At the ML-DFT-r2SCAN level, NiMnSn [No. 11] shows a daylight through a 10 nm film of 25 %. At the ML-r2SCAN+rVV10 with HSE06 band edges level, the InGaAs2(100) [zincblende (110)]/Na3OCl(100) heterointerface shows a conduction offset (film less substrate) of -1.2 eV. According to ML-DFT-r2SCAN, Hf4Sc12AgAu [No. 12] has a rms Fermi velocity of 1.6 ×10⁵ m/s. According to ML-DFT-r2SCAN, ScMoSr [No. 189] has a size of the spin polarisation at Fermi level of 1 %. According to ML-DFT-r2SCAN, Cd2TeSe [No. 160] has a largest longitudinal d of 4 pC/N. According to ML-r2SCAN + spin-orbit coupling, C12H8Li2TeN8 [No. 15] has a valence spin splitting coefficient α of 0.000 eV Å. At the ML-DFT-r2SCAN level, Pt2Rh2Cd [No. 127] shows a bulk over shear modulus of 2.8. At the ML-DFT-r2SCAN level, BaNiBe2(BO3)2F2 [P-3] shows a total infrared intensity of 9482 km/mol. According to ML-r2SCAN+U shifted to the HSE06 gap, Ba2Ti2Sn2Te2MoO18 [No. 4] has a refractive index at 589 nm of 2.1. At the ML-r2SCAN+rVV10 level, Na2BeSiTe4 [No. 77] shows an elastic constant (C12) of 15 GPa. At the ML-r2SCAN shifted to the HSE06 gap level, K2ReH9 [No. 20] shows a Abbe number of 37. At the ML-DFT-r2SCAN level, C2H6NiO6 [P21/c] shows a Curie Weiss temperature of -21 K.